Bi2MoO5Cl2 (P2/c)
functional: ML-r2SCAN+rVV10 and HSE06
elastic modulus c$_{66}$: 24 GPa